| crystal | method | remark | estimated E_Tauc [eV] |
|---|---|---|---|
| a-Si0.89B0.11O1.184N0.507 | ML-r²SCAN with HSE06's shift | a learned potential made the glass; this method failed a lab check | 5.46 |
| a-Y4Ge27Se69 | ML-r²SCAN with HSE06's shift | a learned potential made the glass; this method failed a lab check | 1.74 |